1. Tl2Mg3Te4 (space group Ibam): ML-G0W0 with spin-orbit coupling predicted band-gap energy 2.22 eV
2. Ta₂Fe₃SbO₁₂ (space group P2₁2₁2₁): ML-HSE06, on the structure from r²SCAN+U high-frequency dielectric constant 4.91
3. Na3RuSe4 (space group C2/m): ML-r2SCAN meta-GGA electron band mass 1.85 mₑ
4. Sc₂Y₃Zn₂ (space group C2/m): ML-r2SCAN meta-GGA formation energy -0.17 eV per atom
5. RbNb₃Tl₂Cl₁₂F₆ (space group Pnna): ML-r²SCAN and r²SCAN+rVV10 low-frequency dielectric constant 9.2
6. KNa₃Ga₄Te₈ (space group Cc), C_{K}: ML-HSE06 hybrid DFT (remark: further charges may be stable) acceptor level (0/-) above Ev 0.77 eV
7. Ca3GeO5 (space group I4/mcm): ML-GW (G0W0@r²SCAN) predicted band-gap energy 5.62 eV
8. LiCaP(100) surface (space group Pnma): ML-r²SCAN+U surface energy γ 0.93 J m⁻²
9. AgIn₃₁P₃₁I (space group R3m): ML-r²SCAN+rVV10 electron band mass 0.091 mₑ
10. ZrTiSb(112) surface (space group P4/nmm): ML-r2SCAN meta-GGA work function φ 3.78 eV
11. hexagonal dysprosia, Br_{O}: ML-HSE06 hybrid DFT (remark: further charges may be stable; 4f levels left out) acceptor level (0/-) above Ev 5.37 eV
12. NaCdBr₃ (space group Pnma), Cdᵢ, growth conditions most conducive to defect formation: ML-r²SCAN+rVV10 with HSE06 band edges (remark: further charges may be stable) defect formation energy E^f for a mid-gap Fermi level 0.60 eV